Estimates for ideal, clean interfaces

crystal & functional & remark & work of separation per unit area [J/m^2] \\
\hline
YB$_{2}$(10$\bar{1}$1)/RuSb$_{2}$(101) & ML-r2SCAN+rVV10 & this method failed a lab check: work of separation & 2.45 \\
Pm-3m LuPd(110) on Pm-3m YZn(110) & ML-r2SCAN+rVV10 & - & 2.72 \\
BaAu$_{2}$O$_{4}$(101)/Lu$_{2}$Si$_{2}$O$_{7}$(110) & ML-r2SCAN+rVV10 & - & 1.21 \\
TiIr$_{3}$(111)/La$_{2}$O$_{2}$Se(0001) & ML-r2SCAN+rVV10 & this method failed a lab check: work of separation & 1.55 \\